Estimates for ideal, clean interfaces

crystal  theory  remark  work of separation [J/m²]
film of cubic CdS(110) on orthorhombic BiInO3(010)  surrogate r2SCAN+rVV10  -  1.2
I4/mcm Ta2Ni(211) on Cmce Ga(001)  surrogate r2SCAN+rVV10  -  3.6
film of cubic CsF(100) on orthorhombic SiSe2(010)  surrogate r2SCAN+rVV10  -  0.17
C2/m TaSb2(001) on I4/mmm NbGa3(101)  surrogate r2SCAN+rVV10  -  2.65
film of L12 ScRh3(111) on cubic LaZn(111)  surrogate r2SCAN+rVV10  -  3.37
Zn(0001) bonded to GeO2(100) (rutile structure)  surrogate r2SCAN+rVV10  this method failed a lab check: a work of adhesion's change between two substrates  0.41
P63/mmc Nb2AlC(0001) on R-3m RbLuO2(10-14)  surrogate r2SCAN+rVV10  this method failed a lab check: work of separation  0.95
film of tetragonal Hf3Ge2(100) on cubic TaC(100)  surrogate r2SCAN+rVV10  -  2.91
film of tetragonal Ta3B2(110) on cubic TiIr3(110)  surrogate r2SCAN+rVV10  -  5.68
film of B2 ThTe(110) on orthorhombic InBr(010)  surrogate r2SCAN+rVV10  this method failed a lab check: work of separation  0.77
Fm-3m ThSe(100) on Fm-3m Co2FeAl(100)  surrogate r2SCAN+rVV10  -  3.44
film of hexagonal close-packed Lu(0001) on monoclinic Ta2O5(100)  surrogate r2SCAN+rVV10  this method failed a lab check: work of separation  2.95
film of cubic LuMg(100) on MgCu2-type YNi2(100)  surrogate r2SCAN+rVV10  -  3.32
P4/nmm Ba2OTe(001) on P2/c ScTaO4(010)  surrogate r2SCAN+rVV10  -  0.96
Ba(110) on HfSiO4(101) (zircon structure)  surrogate r2SCAN+rVV10  this method failed a lab check: a work of adhesion's change between two substrates  1.39
film of trigonal TiSe2(0001) on cubic LaRu2(111)  surrogate r2SCAN+rVV10  -  1.89